Machine-learning estimates.

an ML model of a dielectric-dependent hybrid + SOC predicts that the SrSn0.25Ti0.75O3/PbTiO3 interface, (001) orientation, at the in-plane lattice constant of CaTiO3 (remark: this method failed a lab check) has a conduction band offset of the second layer with respect to the first layer of -0.16 eV. an ML model of a dielectric-dependent hybrid + SOC gives the Y0.5Bi0.5Al0.75Sc0.25O3/KTa0.5Nb0.5O3 interface, (001) orientation, at the in-plane lattice constant of La0.5Bi0.5ScO3 (remark: this method failed a lab check) a conduction band offset of the second layer with respect to the first layer of -1.46 eV. an ML model of a dielectric-dependent hybrid + SOC gives PbSnO3/SrZrO3 on Na0.5Ag0.5Ta0.5Nb0.5O3(001) (remark: this method failed a lab check) a conduction band offset of the second layer with respect to the first layer of 1.78 eV. an ML model of a dielectric-dependent hybrid + SOC gives the β-Al0.75In0.5Ga0.75O3/β-(Al0.375Ga0.625)2O3 interface, (010) orientation, at the in-plane lattice constant of β-Al0.25In0.25Ga1.5O3 (remark: this method failed a lab check) a conduction band offset of the second layer with respect to the first layer of 0.74 eV. an ML model of a dielectric-dependent hybrid + SOC predicts that the PbZr0.25Hf0.75O3/K0.5Ag0.5Ta0.5Nb0.5O3 interface, (001) orientation, at the in-plane lattice constant of Sr0.5Ca0.5GeO3 (remark: this method failed a lab check) has a conduction band offset of the second layer with respect to the first layer of -0.63 eV. an ML model of a dielectric-dependent hybrid + SOC gives the KNbO3/Ba0.5Ca0.5Zr0.25Hf0.75O3 interface, (001) orientation, at the in-plane lattice constant of K0.5Ag0.5NbO3 (remark: this method failed a lab check) a conduction band offset of the second layer with respect to the first layer of 2.63 eV. an ML model of a dielectric-dependent hybrid + SOC predicts that the SrZrO3/PbHf0.25Ti0.75O3 interface, (001) orientation, at the in-plane lattice constant of SrHf0.75Sn0.25O3 (remark: this method failed a lab check) has a conduction band offset of the second layer with respect to the first layer of -1.97 eV. an ML model of a dielectric-dependent hybrid + SOC predicts that the Ba0.5Sr0.5Zr0.5Sn0.5O3/Ba0.5Pb0.5Zr0.5Hf0.5O3 interface, (001) orientation, at the in-plane lattice constant of Ba0.5Pb0.5Zr0.5Hf0.5O3 (remark: this method failed a lab check) has a conduction band offset of the second layer with respect to the first layer of -1.09 eV. an ML model of a dielectric-dependent hybrid + SOC gives LaInO3/YLuO3 on PbSnO3(001) (remark: this method failed a lab check) a conduction band offset of the second layer with respect to the first layer of 1.71 eV. an ML model of a dielectric-dependent hybrid + SOC predicts that β-Al0.75In0.25GaO3/β-AlGaO3 on β-Al0.75Ga1.25O3(001) (remark: this method failed a lab check) has a conduction band offset of the second layer with respect to the first layer of 0.55 eV. an ML model of a dielectric-dependent hybrid + SOC predicts that SrTiO3/PbHf0.5Ti0.5O3 on SrTiO3(001) (remark: this method failed a lab check) has a conduction band offset of the second layer with respect to the first layer of 0.43 eV. an ML model of a dielectric-dependent hybrid + SOC predicts that the BaHf0.75Ti0.25O3/LaAl0.75Y0.25O3 interface, (001) orientation, at the in-plane lattice constant of KTaO3 (remark: this method failed a lab check) has a conduction band offset of the second layer with respect to the first layer of 1.93 eV. an ML model of a dielectric-dependent hybrid + SOC gives β-In0.25Ga1.75O3/β-Al1.5In0.5O3 on β-Al0.75In0.5Ga0.75O3(001) (remark: this method failed a lab check) a conduction band offset of the second layer with respect to the first layer of 0.94 eV. an ML model of a dielectric-dependent hybrid + SOC gives the Sr0.5Pb0.5SnO3/LaAl0.5Sc0.5O3 interface, (001) orientation, at the in-plane lattice constant of GdScO3 (remark: this method failed a lab check) a conduction band offset of the second layer with respect to the first layer of 2.41 eV. an ML model of a dielectric-dependent hybrid + SOC gives the KNbO3/PbZr0.25Sn0.75O3 interface, (001) orientation, at the in-plane lattice constant of KTaO3 (remark: this method failed a lab check) a conduction band offset of the second layer with respect to the first layer of 0.93 eV. an ML model of a dielectric-dependent hybrid + SOC gives the PbSn0.5Ti0.5O3/LaAl0.5Y0.5O3 interface, (001) orientation, at the in-plane lattice constant of KTaO3 (remark: this method failed a lab check) a conduction band offset of the second layer with respect to the first layer of 2.72 eV.